# Approximate values from a learned model for known or invented materials (not first-principles results)

[ML-r²SCAN+rVV10] Ge2H14Se6N2O13 (P-1): m_h = 8.3 m_0
[ML-HSE06 hybrid DFT] Be2Ge3CN4 (F222): formation enthalpy = -0.41 eV atom⁻¹
[ML-r2SCAN meta-GGA] actinium osmium germanide AcOsGe3 (Pm-3n), (100) slab: surface formation energy = 1.02 J/m^2
[ML-r²SCAN+rVV10] P4/nmm BiOF(001) on Pnma GeS(100) (remark: this method failed a lab check): interface separation energy = 0.34 J/m^2